Surrogate-model predictions

Task: estimate the surrogate DFT-HSE06 result for N on O's site next to a vacancy of O in HfO2 (Pca21).
Answer: association energy (neutral defects, > 0 is attractive) 2.37 eV

Task: estimate the surrogate DFT-HSE06 result for a Mo–P defect pair (Mo_{Al}–P_{O}) in theta-aluminum(III) oxide (C2/m, No. 12).
Answer: association energy ((Mo_{Al}-P_{O})⁺⁶ from Mo_{Al}⁺³ + P_{O}⁺³, > 0 is attractive) -2.64 eV